Within ML-DFT (r2SCAN), bismuth-zirconium-boron metallic glass (61 at.% Bi, 29 at.% Zr and 10 at.% B) (remark: a learned potential made the glass) is found to have a dens. of 8.46 g/cc. R-3m GeSb2Te4(0001) on C2/m Ga2Ge2O7(010) was studied in ML-r2SCAN+rVV10 (remark: this method failed a lab check), where its interface separation energy equals 0.41 J m⁻². TiCu₂Al deposited on SiGe (001) was studied in ML-DFT (r2SCAN), where its γ_int equals 0.94 J m⁻². Within ML-DFT (r2SCAN), the Ta₄Ga₂C (101) surface (P1) is found to have a specific surface energy of 2.48 J m⁻². Within ML-HSE06 with spin–orbit coupling, In0.3125Al0.1875Ga0.5Sb/AlSb on InP(001) (remark: this method failed a lab check) is found to have a valence band lineup (In₀.₃₁₂₅Al₀.₁₈₇₅Ga₀.₅Sb measured from AlSb) of 0.49 eV. Within ML-r2SCAN+rVV10 with HSE06 band edges, TiPtGe (110) on tetragonal BaTiO₃ (100) is found to have a valence band lineup (TiPtGe measured from BaTiO₃) of 2.89 eV. Within ML-r2SCAN with HSE06 band edges, YGa deposited on AlSb (110) (remark: this method failed a lab check) is found to have an n-type SBH of 0.73 eV. CoAuS₂ (R3̄m) was studied in ML-DFT (r2SCAN), where its hole effective mass m_h* equals 0.79 m_0. PdSc4S8 (Cmmm) was studied in ML-r2SCAN+U+rVV10, where its predicted E_g equals 0.15 eV. CdBeO₂ (P2₁/c) was studied in ML-DFT (r2SCAN), where its formation energy equals -2.02 eV atom⁻¹. Within ML-HSE06 with spin–orbit coupling, Al0.125Ga0.875Sb/In0.25Al0.75As on InP(001) (remark: this method failed a lab check) is found to have a valence band lineup (Al₀.₁₂₅Ga₀.₈₇₅Sb measured from In₀.₂₅Al₀.₇₅As) of 1.16 eV. Within ML-DFT (r2SCAN), Zn3B7As2N7 (P3) is found to have a modulus of rigidity of 73 GPa. the BiRu₂O₅ (102̄) surface (P2₁/c) was studied in ML-r2SCAN+rVV10, where its WF equals 4.60 eV. A neutral S vacancy in Na₂MgSiS₄ (I4̄2m) (S-rich conditions) was studied in ML-hybrid DFT (HSE06), where its defect formation enthalpy ΔH_f equals 3.22 eV. Within ML-r2SCAN+U, dicesium plutonyl tetrachloride (C2/m) is found to have a modulus of rigidity of 6.4 GPa. Os(0001) on BaO-ended BaTiO3(001) (cubic perovskite structure) was studied in ML-r2SCAN+rVV10 with HSE06 band edges, where its n-type SBH equals 2.51 eV. Within ML-DFT (r2SCAN), Pt deposited on CdTe (001) is found to have a γ_int of 0.44 J m⁻². Within ML-HSE06 with spin-orbit coupling where it matters, over all directions, MgB2Se2 (R-3m) is found to have an electron effective mass of 0.34 m_0. The (010) surface of Cs5SnBi2P (Pnma) (from the bulk band edges) was studied in ML-hybrid DFT (HSE06), where its VBM depth below vacuum equals 2.29 eV. Within ML-hybrid DFT (HSE06), amorphous As45La42Al13 oxynitride with 31% N (remark: a learned potential made the glass) is found to have a predicted bandgap energy with band tails included of 3.72 eV. Rb₂NaBeZnCl₇ (Pna2₁) was studied in ML-hybrid DFT (HSE06), where its electronic dielectric constant equals 2.50. amorphous germanium-silicon-tellurium-sulfur (34 at.% Ge, 10 at.% Si, 28 at.% Te and 28 at.% S) was studied in an ML model of a learned potential, where its dens. equals 4.02 g/cc. AgIr on top of a-HfSiO₄ was studied in ML-DFT (r2SCAN) (remark: a learned potential made the glass; this method failed a lab check), where its effective gate work function φ_m,eff equals 4.25 eV. Within ML-DFT (r2SCAN), TiNi5N2 (I4/mmm) is found to have an ω_p of 2.89 eV. GaP (100) covered by cubic GeTe (100) was studied in ML-r2SCAN+rVV10 (remark: this method failed a lab check), where its interface separation energy equals 1.10 J m⁻². Within ML-r2SCAN+rVV10, Pm-3m SrTiO3(100) on P63/mmc La(0001) (remark: this method failed a lab check) is found to have an interface separation energy of 2.66 J m⁻². CdZnAs₂ (Pca2₁) was studied in ML-DFT (r2SCAN), where its modulus of rigidity equals 31.4 GPa. Within ML-hybrid DFT (HSE06), LuNiAlO₄ (Pnma) is found to have an electronic dielectric constant of 3.73. Within ML-r2SCAN+rVV10, Ta2Nb3Co3Si6Rh (P-31m) is found to have a bulk modulus K of 228 GPa. AsIn₂Sb₄ (Imma) was studied in ML-DFT (r2SCAN) (remark: without LO-TO splitting), where its highest-frequency Γ mode without LO–TO splitting equals 183 1/cm. Within ML-RPBE, the RhCuZn₂ (100) surface (Pmmn) is found to have a H adsorption energy (RPBE) of -0.23 eV. Within ML-r2SCAN, quasi-harmonic to first order, Y₃₆CrW₅O₇₂ (P1̄) is found to have a direction-averaged linear expansion coefficient α_L(300 K) computed with the r2SCAN functional of 7.9 ppm/°C.